Neural-network predictions for known or invented materials.

With ML-r2SCAN, we obtain for Y2Co2Ga3 [C2/m] an Im ε_inter at ħω = 1.5 eV of 22.2. With ML-r2SCAN, we obtain for Hf3Tc2Al4 [C2/m] an Im ε_inter at ħω = 1.5 eV of 25.8. With ML-r2SCAN, we obtain for RhTiW [Amm2] an Im ε_inter at ħω = 1.5 eV of 39.1. Calculations on Ti6PtAl2 [P-62m] with ML-r2SCAN yield an Im ε_inter at ħω = 1.5 eV of 28.9. With ML-r2SCAN, we obtain for Zr2TiB6 [Pbam] an Im ε_inter at ħω = 1.5 eV of 23.8. Calculations on Zr2Ir3Ge [R-3m] with ML-r2SCAN yield an Im ε_inter at ħω = 1.5 eV of 27.8. Calculations on Y2ScAl3 [R-3m] with ML-r2SCAN yield an Im ε_inter at ħω = 1.5 eV of 28.0. With ML-r2SCAN, we obtain for MgCo2Si [Fm-3m] an Im ε_inter at ħω = 1.5 eV of 23.0. Calculations on Rh2ZnPb [P-4m2] with ML-r2SCAN yield an Im ε_inter at ħω = 1.5 eV of 23.0. With ML-r2SCAN, we obtain for Al2WC3 [P-3m1] an Im ε_inter at ħω = 1.5 eV of 11.6. Calculations on Ba2Rh3LaBi4 [P-4m2] with ML-r2SCAN yield an Im ε_inter at ħω = 1.5 eV of 13.8. With ML-r2SCAN, we obtain for Nb3Au [Pm-3n] an Im ε_inter at ħω = 1.5 eV of 41.8. With ML-r2SCAN, we obtain for Nb12WMg3 [Pmmm] an Im ε_inter at ħω = 1.5 eV of 37.5. With ML-r2SCAN, we obtain for BiMo [P4/nmm] an Im ε_inter at ħω = 1.5 eV of 25.8. With ML-r2SCAN, we obtain for VTi2AlC [P4/mmm] an Im ε_inter at ħω = 1.5 eV of 19.7. Calculations on Ru2YSi [P4/mmm] with ML-r2SCAN yield an Im ε_inter at ħω = 1.5 eV of 9.5. With ML-r2SCAN, we obtain for HfPdNi2 [P4/mmm] an Im ε_inter at ħω = 1.5 eV of 29.9. Calculations on BaSrIrO4 [Amm2] with ML-r2SCAN yield an Im ε_inter at ħω = 1.5 eV of 0.220. With ML-r2SCAN, we obtain for NpMn2Pd2 [I4/mmm] an Im ε_inter at ħω = 1.5 eV of 25.2. Calculations on CaMgNi2 [P4/mmm] with ML-r2SCAN yield an Im ε_inter at ħω = 1.5 eV of 18.4. With ML-r2SCAN, we obtain for HfTi6Ga2Ni6Hg3 [Pmma] an Im ε_inter at ħω = 1.5 eV of 27.8. Calculations on URuBi2 [P4/nmm] with ML-r2SCAN yield an Im ε_inter at ħω = 1.5 eV of 28.9. Calculations on Sc6Pt5Al7 [P63/mcm] with ML-r2SCAN yield an Im ε_inter at ħω = 1.5 eV of 26.6. Calculations on Pd3BiP2 [P-3m1] with ML-r²SCAN+rVV10 yield an Im ε_inter at ħω = 1.5 eV of 25.3.